Estimates, from a fitted model

Bear in mind that Ni₂Mn₁.₀₇In₀.₉₃ (space group P4/mmm) has an ML-estimated a lattice parameter of 5.505 Å.